# Output of a DFT surrogate for known or invented materials

Task: estimate the ML-r²SCAN+rVV10 result for KMgGaAs$_{2}$(100) surface (P$\bar{1}$).
Answer: estimated surface band gap 1.21 eV